Machine-learning estimates, not calculations

compound, theory, remark, W_sep [J m-2]
hexagonal tungsten carbide (10-10)/cubic platinum diphosphide (100) interface, surrogate r2SCAN+rVV10, this method failed a lab check: work of separation, 3.2
monoclinic tantalum ditelluride (20-1)/cubic LaPt2(111) interface, surrogate r2SCAN+rVV10, -, 1.62
bcc lithium(110)/tetragonal copper indium sulfide (110) interface, surrogate r2SCAN+rVV10, this method failed a lab check: work of separation, 1.69
rhenium(0001) on a gallium nitride (11−20) substrate, surrogate r2SCAN+rVV10, this method failed its lab check, 2.54
tetragonal copper zinc germanium sulfide (110)/cubic barium oxide (100) interface, surrogate r2SCAN+rVV10, -, 0.54
cubic NiMnSb(100)/cubic SiC2N4(100) interface, surrogate r2SCAN+rVV10, this method failed a lab check: work of separation, 1.21
cubic niobium carbide (100)/trigonal Ni2In3(0001) interface, surrogate r2SCAN+rVV10, -, 1.31
Fm-3m Co2MnSi(110) on Ibam Ba2ZnAs2(010), surrogate r2SCAN+rVV10, this method failed a lab check: work of separation, 1.19